Learned estimates of DFT results for materials that may not exist

crystal & symmetry & method & interband ε2 (1 eV) \\
\hline
Al$_{8}$Pd$_{5}$RhW & I$\bar{4}$3m & ML-r2SCAN meta-GGA & 26.1 \\
Pd$_{7}$Pt$_{2}$Ga$_{2}$ & Imm2 & ML-r2SCAN meta-GGA & 52.0 \\
CaIr$_{2}$Ag & Pmmn & ML-r2SCAN meta-GGA & 23.6 \\
Hf$_{10}$Al$_{6}$N & P$\bar{3}$1m & ML-r2SCAN meta-GGA & 29.4 \\
SbIn3 & Pm-3m & ML-r2SCAN meta-GGA & 50.6 \\
NbNi6Zn & P-6m2 & ML-r2SCAN meta-GGA & 58 \\
RhCuGa$_{2}$ & P2$_{1}$ & ML-r2SCAN+rVV10 & 29.9 \\
VNi$_{2}$Si$_{8}$ & C2/m & ML-r2SCAN meta-GGA & 31.6 \\
ScRh2In & Fm-3m & ML-r2SCAN meta-GGA & 45.7 \\
Ti$_{5}$Ga$_{2}$Fe & C2 & ML-r2SCAN meta-GGA & 38.8 \\
Zr$_{4}$Zn$_{2}$AuC$_{4}$ & P2$_{1}$3 & ML-r2SCAN meta-GGA & 28.9 \\
Ba4Sr2La2Ti9Au & P3m1 & ML-r2SCAN meta-GGA & 34.4 \\
Mg$_{3}$AlAg & Cmcm & ML-r2SCAN meta-GGA & 54.8 \\
Tc$_{4}$Os$_{3}$Al & Pmm2 & ML-r2SCAN meta-GGA & 50.7 \\
Pd$_{4}$In$_{2}$Zn & C2/m & ML-r2SCAN meta-GGA & 19.4 \\
Ca$_{4}$SnSbAs$_{4}$ & P$\bar{6}$2m & ML-r2SCAN meta-GGA & 9.0 \\
La2Mg8Ag & P4/mmm & ML-r2SCAN meta-GGA & 40.9 \\
CaScPtCu & P$\bar{4}$2m & ML-r2SCAN meta-GGA & 22.0 \\
CaMg$_{2}$Sc$_{12}$O$_{9}$ & P2$_{1}$/m & ML-r2SCAN meta-GGA & 23.4 \\
Hf4BeAlN4 & I4/mmm & ML-r2SCAN meta-GGA & 25.0 \\
Rh6Au2Sb & Immm & ML-r2SCAN meta-GGA & 68 \\
Ba$_{4}$Ca$_{3}$Ag$_{3}$Rh$_{2}$W$_{6}$Au$_{8}$ & Amm2 & ML-r2SCAN meta-GGA & 28.1 \\
Sc4Mg3Bi & R-3m & ML-r2SCAN meta-GGA & 27.3 \\
Zr3Sr3N & Fd-3m & ML-r2SCAN meta-GGA & 27.7 \\
SrMg$_{3}$In$_{2}$ & C2/m & ML-r2SCAN meta-GGA & 32.5 \\
CaIrGaSn & C2/m & ML-r2SCAN meta-GGA & 23.2 \\
YCa$_{2}$Zn & Fm$\bar{3}$m & ML-r2SCAN meta-GGA & 28.2 \\
Mo$_{3}$Rh$_{4}$In$_{4}$ & I$\bar{4}$3m & ML-r2SCAN meta-GGA & 36.9 \\
Hf$_{2}$AlGe & Amm2 & ML-r2SCAN meta-GGA & 20.2 \\
BaYRh4 & F-43m & ML-r2SCAN meta-GGA & 57 \\
YZn$_{2}$GeN & P1 & ML-r2SCAN meta-GGA & 12.1 \\
Li$_{2}$CaPt$_{3}$ & P$\bar{6}$2m & ML-r2SCAN meta-GGA & 20.5 \\